V2Ga3Cu6PbO18 [Pnma]; ML-r²SCAN+U; formation energy per atom: -1.5 eV atom⁻¹
rhombohedral Y3Zr9Pt9Zn3Sb16 [R3, no. 146]; ML-r²SCAN; formation energy per atom: -0.9 eV atom⁻¹
monoclinic Zn2Ga2O3 [P21/m, no. 11]; ML-r²SCAN; formation energy per atom: -1.4 eV atom⁻¹
triclinic Sm3HoSb6Mo2O21 [P-1, no. 2]; ML-r²SCAN; formation energy per atom: -2.4 eV atom⁻¹